Estimates from a network trained on simulations for known or invented materials

ML-r²SCAN+rVV10 run on C8H18N4O6 (P21/c) finished: distance to the next valence band = 0.000 eV
ML-r²SCAN+rVV10 run on trigonal Nb3SIBr3Cl3 (#156) finished: distance to the next valence band = 0.007 eV
ML-r²SCAN run on Na2BaHfF8 (R3m) finished: distance to the next valence band = 0.010 eV
ML-r²SCAN+rVV10 run on triclinic Rb2SbBr3F2 (#2) finished: distance to the next valence band = 0.432 eV
ML-r²SCAN run on Al2GaBiCl2F14 (C222) finished: distance to the next valence band = 0.013 eV
ML-r²SCAN+rVV10 run on Cs2PdBr2Cl2 (P-3) finished: distance to the next valence band = 0.011 eV
ML-r²SCAN+rVV10 run on tetragonal RaSeO2 (#113) finished: distance to the next valence band = 0.013 eV
ML-r²SCAN+rVV10 run on hexagonal Tl2BiSbI8 (#174) finished: distance to the next valence band = 0.189 eV
ML-r²SCAN+rVV10 run on orthorhombic Se2O6I2F2 (#19) finished: distance to the next valence band = 0.001 eV
ML-r²SCAN+rVV10 run on InAlTeS (P3m1) finished: distance to the next valence band = 0.552 eV
ML-r²SCAN+rVV10 run on CdHfCl6 (P-31c) finished: distance to the next valence band = 0.001 eV
ML-r²SCAN run on monoclinic Na3MgCd2Cl9 (#14) finished: distance to the next valence band = 0.001 eV
ML-r²SCAN+rVV10 run on TlLiPbS2 (P-1) finished: distance to the next valence band = 0.451 eV
ML-r²SCAN+rVV10 run on monoclinic InRhCl6 (#5) finished: distance to the next valence band = 0.125 eV
ML-r²SCAN+rVV10 run on CsGdSe2 (I4mm) finished: distance to the next valence band = 0.000 eV
ML-r²SCAN run on tetragonal SrLi2ZrCuF11 (#82) finished: distance to the next valence band = 0.005 eV
ML-r²SCAN+rVV10 run on trigonal Si28H20Cl6AgN4 (#147) finished: distance to the next valence band = 0.102 eV
ML-r²SCAN+rVV10 run on Ba5As2O2 (Ima2) finished: distance to the next valence band = 0.014 eV
ML-r²SCAN+rVV10 run on CsHgS (Immm) finished: distance to the next valence band = 0.853 eV
ML-r²SCAN+rVV10 run on triclinic TlBr11 (#2) finished: distance to the next valence band = 0.017 eV
ML-r²SCAN+rVV10 run on monoclinic Cd3TeSe2 (#4) finished: distance to the next valence band = 0.001 eV
ML-r²SCAN run on rhombohedral Pb3ScAsO6 (#160) finished: distance to the next valence band = 0.018 eV
ML-r²SCAN+rVV10 run on monoclinic C2H10N2O12S4Mg3 (#15) finished: distance to the next valence band = 0.001 eV
ML-r²SCAN+rVV10 run on rhombohedral PtF2 (#166) finished: distance to the next valence band = 0.119 eV